Machine-learning estimates, not calculations

| compound | functional | remark | work of separation [J/m^2] |
|---|---|---|---|
| CsCl-type HoMg(110) on rhombohedral NaScO2(10-14) | ML-estimated r2SCAN+rVV10 | this method failed a lab check: work of separation | 1.12 |
| B2 SmRh(100) on monoclinic MgV2O6(10-1) | ML-estimated r2SCAN+rVV10 | this method failed a lab check: work of separation | 2.67 |
| orthorhombic CaTi2O4(001) on cubic HfRu(110) | ML-estimated r2SCAN+rVV10 | - | 2.29 |
| cubic ZrN(100) on cubic SiC2N4(110) | ML-estimated r2SCAN+rVV10 | this method failed a lab check: work of separation | 1.07 |